TbMoO4Br (space group P-1) was studied in ML-r²SCAN, where its orientation-averaged linear expansion coefficient α(300 K) equals 10 ×10⁻⁶ K⁻¹.

InSi6 (space group Cmmm) was studied in ML-r2SCAN, quasi-harmonic to first order, where its r2SCAN-calculated average linear thermal expansivity at T = 300 K equals 7 ×10⁻⁶ K⁻¹.

Within ML-r2SCAN+rVV10, quasi-harmonic to first order, Rb3Bi (space group P63/mmc) is found to have a r2SCAN-calculated average linear thermal expansivity at T = 300 K of 28 ×10⁻⁶ K⁻¹.

Within ML-r2SCAN+rVV10, quasi-harmonic to first order, ZnAl2SiAs4 (space group I-42m) is found to have a r2SCAN-calculated average linear thermal expansivity at T = 300 K of 5 ×10⁻⁶ K⁻¹.

Within ML-r²SCAN, YCrP (space group P-3) is found to have an orientation-averaged linear expansion coefficient α(300 K) of 11 ×10⁻⁶ K⁻¹.

Within ML-r2SCAN, quasi-harmonic to first order, Ti4Si23 (space group Pm-3n) is found to have a r2SCAN-calculated average linear thermal expansivity at T = 300 K of 7 ×10⁻⁶ K⁻¹.

Pm4Si3 (space group I-43d) was studied in ML-r²SCAN, where its orientation-averaged linear expansion coefficient α(300 K) equals 11 ×10⁻⁶ K⁻¹.

BaYNiO4 (space group I4mm) was studied in ML-r2SCAN, quasi-harmonic to first order, where its r2SCAN-calculated average linear thermal expansivity at T = 300 K equals 12 ×10⁻⁶ K⁻¹.

Within ML-r2SCAN+rVV10, Ca7WSe7O3 (space group I-4) is found to have an orientation-averaged linear expansion coefficient α(300 K) of 13 ×10⁻⁶ K⁻¹.

Within ML-r2SCAN+rVV10, quasi-harmonic to first order, MgBeSe2 (space group I-42d) is found to have a r2SCAN-calculated average linear thermal expansivity at T = 300 K of 7 ×10⁻⁶ K⁻¹.

Ni11RuSi12 (space group P3) was studied in ML-r2SCAN, quasi-harmonic to first order, where its r2SCAN-calculated average linear thermal expansivity at T = 300 K equals 9 ×10⁻⁶ K⁻¹.

Sr4Li3IrO7 (space group R3c) was studied in ML-r²SCAN, where its orientation-averaged linear expansion coefficient α(300 K) equals 14 ×10⁻⁶ K⁻¹.